{"formula": "melt-quenched amorphous SiO2–B2O3–ZrO2 (66.3 mol% SiO2, 20.5 mol% B2O3, 13.3 mol% ZrO2)", "xc": "ML-r2SCAN with HSE06's shift", "remark": "a learned potential made the glass; this method failed a lab check", "estimated optical band gap (Tauc) [eV]": 6.23}